Provenance: each value below was estimated by a machine-learned model emulating the named method, and none was calculated or measured. Some random noise has been added.

If estimated r2SCAN is used for the SrSi (relaxed from COD 1538529)/Ge(001) heterointerface hosting N at an interstitial site (remark: an idealized interface), the resulting interfacial segregation energy is -3.0 eV.
Within estimated r2SCAN, the bulk-to-interface transfer energy (dopant energy at the best interface site minus that in the semiconductor) for the As_Si substitutional defect at the junction of V (bcc) and Si(110) (remark: an idealized interface) comes to -0.8 eV.
The short answer is that the estimated r2SCAN bulk-to-interface segregation energy for an extra Cl atom between lattice sites sitting between the VN film and the Si(110) surface (remark: an idealized interface) is -4.2 eV.
Estimated interfacial segregation energy (energy at the preferred interface site, taking the semiconductor interior as zero) for interstitial Cu at the junction of amorphous Hf0.7Al0.3O1.59N0.18 and SiGe(001) (remark: an idealized interface; a learned potential made the glass) (estimated r2SCAN): -1.0 eV.
In the estimated r2SCAN description of one Ta atom in an interstitial position at the Ir2Si (Co2Si type)/Si(110) interface (remark: an idealized interface), the best-site segregation energy (interface minus semiconductor interior) is -2.7 eV.
